Surrogate-model predictions

Formula & Symmetry & Case & Theory & Eb for neutral pair from neutral constituents (positive if bound) [eV] \\
\hline
α-quartz SiO2 & P3221, #154 & C-for-O substitution paired with an Y-for-Si substitution (CO–YSi) & ML-estimated HSE & 2.79 \\